Properties predicted by machine learning for materials that may not exist (not calculations)

## triclinic C28H18N4O8Zn2 [P-1, no. 2], at 300 K
ML-r2SCAN results
heat capacity weighted anharmonic linewidth percent of frequency: 4.2

## dicalcium germanide (011)/strontium hydride chloride (001) interface
ML-r2SCAN+rVV10 with HSE06 band edges results
conduction offset (film less substrate): 0.0 eV